hexagonal GaMo$_2$HfC$_2$ (space group P6$_3$/mmc), gallium vacancy migration, path: the easiest by ML-r2SCAN on a learned potential's paths -> diffusion barrier 0.58 eV
hexagonal NbSnBaRbO$_6$ (space group P6$_3$mc), diffusion of interstitial tin, ion charge: 1, path: the easiest by ML-r2SCAN on a learned potential's paths -> diffusion barrier 0.81 eV
Ra2Ir3S9 (space group I23), S migration by the vacancy mechanism, path: the easiest by ML-r2SCAN on a learned potential's paths -> diffusion barrier 1.24 eV
cubic HgKF$_3$ (space group Pm-3m), fluorine vacancy migration, ion charge: -1, path: the easiest by ML-r2SCAN on a learned potential's paths -> diffusion barrier 0.12 eV